Formula & Symmetry & System & Functional & Remark & Result \\
\hline
a-Ge–Sb–Te–Se (22 at.% Ge, 18 at.% Sb, 27 at.% Te and 33 at.% Se) & - & - & ML-r2SCAN with HSE06's shift & a learned potential made the glass; this method failed a lab check & estimated Tauc band gap 0.94 eV \\
ScZrN2 & #166 & - & ML-r2SCAN, quasi-harmonic to first order & - & r²SCAN orientation-averaged coefficient of linear thermal expansion at 300 K 6.9 ×10⁻⁶ K⁻¹ \\
IrSi & #63 & - & ML-DFT-r2SCAN & - & Drude plasma frequency 4.70 eV \\
HfSiO4(110) (I4_1/amd)/BaSnO3(100) (Pm-3m) heterointerface & - & - & ML-r2SCAN+rVV10 with HSE06 band edges & - & ΔEv (HfSiO4 relative to BaSnO3) -0.95 eV \\
a-As–Te–Se (36 at.% As, 35 at.% Te and 29 at.% Se) & - & - & ML-r2SCAN+rVV10 & a learned potential made the glass & Young modulus 17.1 GPa \\
Sr3In10TiO20 & C2/m & - & ML-DFT-r2SCAN & - & hole effective mass 5.1 m₀ \\
BaZnO2(01-12) (P3_121)/Te2O5(001) (P2_1) heterointerface & - & - & ML-r2SCAN+rVV10 with HSE06 band edges & - & ΔEv (BaZnO2 relative to Te2O5) 1.03 eV \\
SmSI(0001) (R-3m) contacted by TbZn(111) (Pm-3m) & - & - & ML-r2SCAN+rVV10 with HSE06 band edges & this method failed a lab check; 4f levels left out & barrier height ΦBn 0.32 eV \\
Dy2FeAl4Si2 & #139 & - & ML-DFT-r2SCAN & - & formation energy from the elements -0.56 eV/atom \\
a-Si-La-Al-O-N (cation ratio Si:La:Al = 63:20:17, N/(N+O) = 0.39) & - & - & ML-DFT-HSE06 & a learned potential made the glass & estimated energy gap including band tails 4.29 eV \\
PdAuBi4 & P21/c & (11-3) surface & ML-r2SCAN+rVV10 & - & work function φ 4.28 eV \\
Mg8Se7Te & #216 & (211) surface & ML-DFT-r2SCAN & - & E_surf 0.74 J/m^2 \\
LiCaAl & #187 & - & ML-PBEsol+SOC & - & electrical resistivity at 300 K 29.2 μΩ cm \\
BiSc4N3 & #194 & - & ML-DFT-r2SCAN & - & Drude plasma frequency 4.47 eV \\
Ti2Ni2GaBi & I-42d & - & ML-DFT-r2SCAN & without LO-TO splitting & highest-frequency Γ mode without LO–TO splitting 282 cm⁻¹ \\
amorphous Ta42Nb42Si10Sr6 & - & - & ML-DFT-r2SCAN & a learned potential made the glass; the modulus is about 15% above a fully relaxed glass's & Young modulus 109 GPa \\
Tl6SnBr8 & #148 & - & ML-r2SCAN+rVV10 & - & hole effective mass 2.48 m₀ \\
a-Al-Zr-Si-O-N (cation ratio Al:Zr:Si = 48:34:18, N/(N+O) = 0.13) & - & - & ML-r2SCAN+rVV10 & a learned potential made the glass & density (d) 3.94 g cm⁻³ \\
Na2HfS3 & C2/m & (51-1) surface, from the bulk band edges & ML-DFT-HSE06 & - & ionization potential 5.93 eV \\
AlSi on top of a-HfO2, interfacial oxygen 4.5 nm⁻² & - & - & ML-DFT-r2SCAN & a learned potential made the glass; this method failed a lab check & effective work function of the metal on the dielectric 3.58 eV \\
Cu(111) on ZrSi(210) (FeB structure) & - & - & ML-r2SCAN+rVV10 & this method failed a lab check & work of separation 2.94 J/m^2 \\
Nd3Dy3Ga10O24 & Ia-3d & interstitial Dy, in the growth that favours it most & ML-r2SCAN with HSE06 band edges & further charges may be stable & defect formation energy E^f for a mid-gap Fermi level 2.96 eV \\
Ba5Se6 & C2/m & (010) surface & ML-r2SCAN+rVV10 & - & ionization potential 4.19 eV \\
Ca2In on c-BN(001) & - & - & ML-DFT-r2SCAN & - & interface energy E_int 3.05 J/m^2 \\